At the ML-r²SCAN+rVV10 level, Cu4H2N2NiO5S (P2_1, No. 4) shows a hole effective mass mp* of 4 m_0.
According to ML-r²SCAN, AlCr2VS6 (R3, No. 146) has a hole effective mass mp* of 2.8 m_0.